Surrogate-model predictions for real and hypothetical materials (not calculations)

## hexagonal Zr3Ti4 (space group P6_3/m), Zr_Ti–Ti_Zr double antisite, charge: 0
ML-DFT (r2SCAN) results
site-exchange energy for two neighboring atoms: 0.29 eV

## cubic Ba4Sb6O19 (space group I23), K-for-Ba substitution (K_Ba)
ML-hybrid DFT (HSE06) results
remark: further charges may be stable
(0/1+) CTL above the VBM: 0.10 eV

## a-SiO2/a-HfO2 (oxide layer: 50% Ce + 50% Ga)
ML-DFT (r2SCAN) results
remark: a learned potential made the glass; this method failed a lab check; the HfO2 is largely crystalline
threshold-voltage change (ΔV_TH): -0.279 V

## ZnSe/AlAs on GaAs(001)
ML-HSE06 + spin-orbit coupling results
remark: this method failed a lab check
valence band step from AlAs to ZnSe: -0.45 eV

## orthorhombic HfRu6Al5 (space group Cmmm)
ML-DFT (r2SCAN) results
G: 110 GPa

## orthorhombic MgCd2Sn3O9 (space group Cmcm), for T = 300 K
ML-DFT (r2SCAN) results
k_L (no isotope scattering): 6.9 W/(m·K)

## IrRh2Sn4 (space group R-3m)
ML-DFT (r2SCAN) results
plasma energy ħω_p: 5.46 eV

## rhombohedral YTeSe2Br3 (space group R3m)
ML-r²SCAN+rVV10 results
hole effective mass: 1.31 mₑ

## rhombohedral ZrGe3Te8 (space group R-3m)
ML-r²SCAN+rVV10 results
estimated E_gap: 0.00 eV

## orthorhombic Ga5O7F3 (space group Pmn2_1)
ML-r²SCAN+U results
E_form: -2.16 eV atom⁻¹

## CaSe(100)/LuNiSb(110) stack
ML-r²SCAN+rVV10 results
remark: this method failed a lab check
work of separation (WoS): 0.88 J m-2

## LiOH(001)/SrZrN2(10-14) stack
ML-r²SCAN+rVV10 results
remark: this method failed a lab check
work of separation (WoS): 0.70 J m-2